Estimates only: a machine-learned model predicted what each named method would give, and no value below is a calculation or measurement. Some random noise has been added.

With the ML-estimated r2SCAN functional, the relaxed separation energy per unit area for an overlayer of Ir(111) on Ru-ended caesium chloride-type RuSi(111) with a sheet density of 1.1e15 B atoms per cm² at the buried interface (remark: not checked against measurements) works out to about 4.19 J/m2.
This section concerns Ag(111) deposited over 0.86 ML of Cl on C-ended WC(0001) (tungsten carbide structure) (remark: this method has passed no lab check, and failed one on pairs that react), whose work of adhesion (energy per area to part the interface into relaxed surfaces, leaving the impurity where the energy is lower) in ML-estimated r2SCAN+rVV10 is 0.5 J/m².
The ML-estimated r2SCAN result for the work of separation (relaxed, with the impurity staying on whichever surface gives the lower energy) of the Sn(100)/antifluorite-type Li2O(111) junction incorporating Cr at a coverage of 0.42 ML (remark: not checked against measurements) is 0.56 J/m2.
The ML-estimated r2SCAN+rVV10 data give the separation energy per unit area (after relaxation, impurity kept on the side that minimizes the energy) for the interface between Ag(111) and RuO2(110) (rutile structure) containing 3/4 ML of F (remark: this method has passed no lab check, and failed one on pairs that react) as 1.52 J/m2.
We consider Mo(110) on fluorite-type CaF2(111) with C at 1/3 monolayer coverage trapped beneath the film (remark: this method failed a lab check: a work of adhesion's change between two substrates), for which the ML-estimated r2SCAN+rVV10 relaxed film-substrate work of separation is 0.3 J/m2.
The table lists the ML-estimated r2SCAN+rVV10 separation energy per unit area (after relaxation, impurity kept on the side that minimizes the energy) for CuPd(110) on La2SiO5(-101) (X1 oxyorthosilicate structure) with 1.1e15 atoms/cm² of O where the two meet (remark: this method failed a lab check: a work of adhesion's change between two substrates) as 0.94 J/m².
Note on the Ru(0001)/B-ended NbB2(0001) (aluminium diboride structure) interface after the addition of N at an areal density of 3.4 nm^-2 (remark: not checked against measurements): relaxed work of separation (cost per unit area of detaching the film, with the impurity on the more favourable face) with ML-estimated r2SCAN is 2.6 J/m².
For ScB2(10-11) (aluminium diboride structure) coated with W(110), with O at a dose of 1.2e15 cm^-2 at the boundary (remark: this method has passed no lab check, and failed one on pairs that react), the ML-estimated r2SCAN+rVV10 relaxed work of adhesion is about 1.2 J/m².
The ML-estimated r2SCAN number for the relaxed work of separation (cost per unit area of detaching the film, with the impurity on the more favourable face) of the Na(110)/TiO2-ended cubic perovskite-type SrTiO3(001) interface after the addition of a sheet density of 1.3e15 B atoms per cm² (remark: not checked against measurements) is 0.7 J/m2.
Evaluating the relaxed work of separation (cost per unit area of detaching the film, with the impurity on the more favourable face) for Rh(001) on LaPO4(010) (monazite structure) with H at 1/3 monolayer coverage between them (remark: not checked against measurements) with ML-estimated r2SCAN gives about 0.28 J/m².
